In place of calculations or measurements, all entries below give a machine-learned model's estimate of what the named method would yield. Some random noise has been added.

According to ML-predicted HSE06, the defect binding energy (pair and separate parts all uncharged, positive means bound) for the nearest-neighbour pair of Al at an interstitial site and the F interstitial in crystalline InGaZnO4, with Ga and Zn ordered in rows equals about 3.7 eV.
With exchange and correlation described by ML-predicted HSE06, the trapping energy (energy released when the neutral cluster binds one more neutral interstitial) for an extra Ru atom between lattice sites held at the Be3V cluster in germanium is 2.00 eV.
Question: For the Sb(0001)/Mo-ended Mo3Si(001) (A15 structure) junction incorporating O at a dose of 9.5e14 cm^-2 (remark: this method has passed no lab check, and failed one on pairs that react), what is the separation energy per unit area (after relaxation, impurity kept on the side that minimizes the energy) in ML-predicted r2SCAN+rVV10? Answer: 0.69 J/m².
Question: For Re(0001)/Mo2N(001) (anti-anatase structure) with an amount of Mg equivalent to 1/2 ML between film and substrate (remark: not checked against measurements), what is the relaxed adhesion energy (work per area to split the interface, minimized over which surface keeps the impurity) in ML-predicted r2SCAN? Answer: 2.1 J/m².
The pair dissociation energy (energy needed to split the neutral pair into isolated neutral defects) obtained with ML-predicted HSE06 for the Mg-on-W substitution immediately neighbouring a vacancy on the W sublattice in bulk 2H-WS2 is 0.2 eV.
For the interface between La(111) and Al-ended 312 MAX-type Ti3AlC2(0001) containing S at a dose of 6.6e14 cm^-2 (remark: this method has passed no lab check, and failed one on pairs that react), we find the ML-predicted r2SCAN+rVV10 relaxed separation work to be 1.2 J/m².
As for Mg(0001) on V-ended V3Si(001) (A15 structure) with 3.7 O atoms per square nanometre between them (remark: this method has passed no lab check, and failed one on pairs that react), the relaxed separation energy per unit area with ML-predicted r2SCAN+rVV10 comes out at about 1.6 J/m2.
Note that the ML-predicted r2SCAN work of separation for Au(111)/Y2SiO5(-111) (X2 oxyorthosilicate structure) with Cr impurities at 2.6e14 cm⁻² between film and substrate (remark: not checked against measurements) is 1.1 J/m2.
Evaluating the binding energy (neutral pair relative to its separate neutral parts, positive if bound) for an extra Ag atom between lattice sites as a nearest neighbour of P on a host lattice site in Ge (Fd-3m) with ML-predicted HSE06 gives about 0.7 eV.
[ML-predicted r2SCAN] The bulk-to-interface segregation energy for the Cr interstitial at the buried interface of La-covered Ge(110) (remark: an idealized interface) is -2.34 eV.
Using ML-predicted r2SCAN+rVV10, we find that the interfacial work of separation for an overlayer of Li(110) on Ta2C(0001) (anti-CdI2 structure) with N at 0.85 monolayer coverage at the buried interface (remark: this method has passed no lab check, and failed one on pairs that react) is about 3.91 J/m2.
Q: What is the ML-predicted r2SCAN+rVV10 relaxed separation work for Nb(110) on Al2O3(11-20) (corundum structure) with Cl at 5.6 atoms per nm² trapped beneath the film (remark: this method failed a lab check: a work of adhesion's change between two substrates)? A: 0.6 J/m2.
The table lists the ML-predicted r2SCAN interfacial segregation energy (energy at the preferred interface site, taking the semiconductor interior as zero) for Sn at a site normally held by Si at the interface that Si(001) forms with amorphous Y0.6B0.4O1.5 (remark: an idealized interface; a learned potential made the glass) as about -0.1 eV.
